Cu2CdGeSe2S2 (No. 5), Sb-on-Se substitution (Sb_Se), at the chemical potential limit most favorable to the defect
functional: ML-r2SCAN with HSE06 band edges
remark: further charges may be stable
formation energy with the Fermi level at midgap: 1.41 eV

NaSb3Te2 (No. 164), H interstitial (H_i), at the chemical potential limit most favorable to the defect
functional: ML-r2SCAN+rVV10 with HSE06 band edges
remark: further charges may be stable
formation energy with the Fermi level at midgap: 1.51 eV

Ag8GeS6 (No. 33), Ni-on-Ge substitution (Ni_Ge), at the chemical potential limit most favorable to the defect
functional: ML-r2SCAN with HSE06 band edges
remark: further charges may be stable
formation energy with the Fermi level at midgap: 1.08 eV

ZnBeS2 (No. 33), vacancy on the S sublattice (V_S), at the chemical potential limit most favorable to the defect
functional: ML-r2SCAN+rVV10 with HSE06 band edges
remark: further charges may be stable
formation energy with the Fermi level at midgap: 2.34 eV

SnGe7Te8 (R3m), As on Ge's site, in the growth that favours it most
functional: ML-r2SCAN+rVV10 with HSE06 band edges
remark: further charges may be stable
formation energy with the Fermi level at midgap: 0.70 eV

KLaNiTe3 (No. 63), vacancy on the K sublattice (V_K), at the chemical potential limit most favorable to the defect
functional: ML-r2SCAN+rVV10 with HSE06 band edges
remark: further charges may be stable
formation energy with the Fermi level at midgap: 0.61 eV

Bi25GaO39 (P1), Mg on Ga's site, in the growth that favours it most
functional: ML-r2SCAN with HSE06 band edges
remark: further charges may be stable
formation energy with the Fermi level at midgap: 0.41 eV

dolomite-type MgSn(BO3)2, H interstitial (H_i), at the chemical potential limit most favorable to the defect
functional: ML-r2SCAN with HSE06 band edges
remark: further charges may be stable
formation energy with the Fermi level at midgap: 1.02 eV

GaAl2As3 (No. 9), Si-on-Al substitution (Si_Al), at the chemical potential limit most favorable to the defect
functional: ML-r2SCAN with HSE06 band edges
remark: further charges may be stable
formation energy with the Fermi level at midgap: 0.39 eV

ordered In0.5Al0.5P (No. 115), Be-on-Al substitution (Be_Al)
functional: an ML model of the study of a defect (r2SCAN+rVV10, against HSE06's band edges)
remark: further charges may be stable
defect formation enthalpy at mid-gap E_F under the growth conditions most favourable to the defect: 0.23 eV

ordered ZnSe0.25S0.75 (No. 160), Au interstitial (Au_i)
functional: an ML model of the study of a defect (r2SCAN, against HSE06's band edges)
remark: further charges may be stable
defect formation enthalpy at mid-gap E_F under the growth conditions most favourable to the defect: 2.35 eV

ZnPdCl6 (R-3), Pd vacancy, in the growth that favours it most
functional: ML-r2SCAN with HSE06 band edges
remark: further charges may be stable
formation energy with the Fermi level at midgap: 4.20 eV

CuHg2InSe4 (Cm), interstitial H
functional: an ML model of the study of a defect (r2SCAN+rVV10, against HSE06's band edges)
remark: further charges may be stable
defect formation enthalpy at mid-gap E_F under the growth conditions most favourable to the defect: 0.94 eV

AgCu3O2 (No. 166), H interstitial (H_i), at the chemical potential limit most favorable to the defect
functional: ML-r2SCAN with HSE06 band edges
remark: further charges may be stable
formation energy with the Fermi level at midgap: 1.40 eV

LaB3O6 (P21/c), interstitial B, in the growth that favours it most
functional: ML-r2SCAN with HSE06 band edges
remark: further charges may be stable
formation energy with the Fermi level at midgap: 3.41 eV

Sc2Ti2O7 (No. 12), Bi-on-Ti substitution (Bi_Ti)
functional: an ML model of the study of a defect (r2SCAN, against HSE06's band edges)
remark: further charges may be stable
defect formation enthalpy at mid-gap E_F under the growth conditions most favourable to the defect: 1.61 eV

Ga2Se3 (gallium sesquiselenide) (No. 9), I-on-Se substitution (I_Se), at the chemical potential limit most favorable to the defect
functional: ML-r2SCAN with HSE06 band edges
remark: further charges may be stable
formation energy with the Fermi level at midgap: 1.20 eV

NaSbTeSe (No. 160), Se-on-Sb antisite (Se_Sb), at the chemical potential limit most favorable to the defect
functional: ML-r2SCAN with HSE06 band edges
remark: further charges may be stable
formation energy with the Fermi level at midgap: 1.20 eV

Na3BP2 (No. 14), Ca-on-Na substitution (Ca_Na), at the chemical potential limit most favorable to the defect
functional: ML-r2SCAN with HSE06 band edges
remark: further charges may be stable
formation energy with the Fermi level at midgap: 0.78 eV

Cu2CaSnTeSe3 (No. 8), Li-on-Ca substitution (Li_Ca), at the chemical potential limit most favorable to the defect
functional: ML-r2SCAN+rVV10 with HSE06 band edges
remark: further charges may be stable
formation energy with the Fermi level at midgap: 0.15 eV

Ca3Ga4O9 (No. 35), Cu interstitial (Cu_i)
functional: an ML model of the study of a defect (r2SCAN, against HSE06's band edges)
remark: further charges may be stable
defect formation enthalpy at mid-gap E_F under the growth conditions most favourable to the defect: 0.85 eV

MgBeSe2 (No. 33), Pm-on-Mg substitution (Pm_Mg), at the chemical potential limit most favorable to the defect
functional: ML-r2SCAN with HSE06 band edges
remark: further charges may be stable
formation energy with the Fermi level at midgap: 1.33 eV

Y3CuSnSe7 (No. 173), Y-on-Cu antisite (Y_Cu), at the chemical potential limit most favorable to the defect
functional: ML-r2SCAN with HSE06 band edges
remark: further charges may be stable
formation energy with the Fermi level at midgap: 1.95 eV

Bi2O2(SO3) (No. 39), native S interstitial (S_i), at the chemical potential limit most favorable to the defect
functional: ML-r2SCAN+rVV10 with HSE06 band edges
remark: further charges may be stable
formation energy with the Fermi level at midgap: 3.27 eV